Surrogate-model predictions

Task: estimate the ML-estimated HSE06 result for the C_N-Nb_Si pair in Si2N2O (Cmc21).
Answer: neutral binding energy 2.01 eV

Q: What does ML-estimated HSE06 give for W on the Hf sublattice adjacent to As occupying one Hf site in Hf0.5Zr0.5O2 in hafnia's polar orthorhombic form, with Hf and Zr in alternate (001) planes?
A: The energy released by the reaction As_Hf(+1) + W_Hf(0) → As_Hf–W_Hf(+1) is 0.36 eV.

Q: What does ML-HSE06 give for the Sc_Ga-C_i complex in zinc-blende GaAs (F-43m)?
A: The fixed-charge binding energy (q = +2) is 0.34 eV.

Q: What does surrogate HSE06 give for the 1NN complex of O at an interstitial site with an interstitial Co atom in monoclinic HfO2 (remark: shallow levels aren't counted)?
A: The ε(+2/+1) referenced to the valence band edge is 1.71 eV.

Q: What does estimated HSE06 give for a nearest-neighbor pair of interstitial O and an extra, interstitial Cu atom in diamond cubic Si (Fd-3m)?
A: The complex binding energy with E_F at the valence band's top is 0.28 eV.

Q: What does ML-predicted HSE06 give for scandium replacing an aluminum atom beside carbon on the oxygen site in theta-Al2O3?
A: The reaction energy gain for C_O(-1) + Sc_Al(0) → C_O–Sc_Al(-1) is 0.02 eV.

Q: What does ML-estimated r2SCAN give for Cd atom at an interstitial site with charge 0 in ZnTe (zinc-blende)?
A: The migration enthalpy is 0.73 eV.

Q: What does ML-HSE06 give for interstitial bromine diffusion in GeO2 (P42/mnm) (rutile, charge +3)?
A: The diffusion barrier is 1.55 eV.

Task: estimate the estimated HSE06 result for Ca on the Zr sublattice as a nearest neighbour of interstitial Co in baddeleyite (ZrO2).
Answer: complex binding energy for total charge -3 0.1 eV

Task: estimate the ML-HSE06 result for interstitial C next to interstitial Fe in wurtzite GaN.
Answer: binding energy (positive if they attract) (C_i(+2) + Fe_i(+1) → C_i–Fe_i(+3)) -0.37 eV

Task: estimate the surrogate HSE06 result for Li on La's site next to W on La's site in rhombohedral perovskite LaAlO3.
Answer: complex binding energy for total charge 0 0.84 eV

Task: estimate the estimated HSE06 result for As on Si's site next to Pt on C's site in 4H-SiC.
Answer: energy lowering upon pairing, As_Si(+1) + Pt_C(+1) → As_Si–Pt_C(+2) 0.05 eV

Task: estimate the ML-HSE06 result for the Zn-on-Y substitution in the first coordination shell of C at an interstitial site in bixbyite Y2O3 (remark: shallow levels aren't counted).
Answer: -1/-2 level, VBM-referenced 4.21 eV

Task: estimate the estimated HSE06 result for C substituting for O as a nearest neighbour of the Fe_Ga substitutional defect in beta-Ga2O3 (remark: shallow levels aren't counted).
Answer: energy of the -1/-2 transition above the valence band top 4.17 eV

Q: What does ML-r2SCAN give for Au migration by the interstitial mechanism in Ge (Fd-3m) (diamond-cubic, charge +1)?
A: The migration energy is 0.2 eV.

Task: estimate the ML-predicted HSE06 result for the first-neighbour pair formed by a single Li interstitial and an extra Na atom between lattice sites in wurtzite AlN (P63mc).
Answer: binding energy (positive if they attract) (between neutral defects) 1.53 eV

Q: What does surrogate r2SCAN give for interstitial Ru atoms in the +1 charge state in BN (hexagonal)?
A: The energy barrier for diffusion (excluding formation) is 0.42 eV.

Task: estimate the estimated HSE06 result for Ag on Zn's site next to interstitial Cu in wurtzite ZnO (remark: shallow levels aren't counted).
Answer: energy of the +2/+1 transition above the valence band top 0.24 eV

Task: estimate the ML-predicted HSE06 result for P substituting for O directly beside the In monovacancy in bixbyite In2O3.
Answer: charge-conserving binding energy for P_O(+4) + v_In(0) → P_O–v_In(+4) 7.05 eV

Task: estimate the surrogate HSE06 result for a complex of C substituting for O and Sb on the Sn site in rutile SnO2 (P42/mnm).
Answer: energy released by the reaction C_O(+6) + Sb_Sn(+1) → C_O–Sb_Sn(+7) -2.09 eV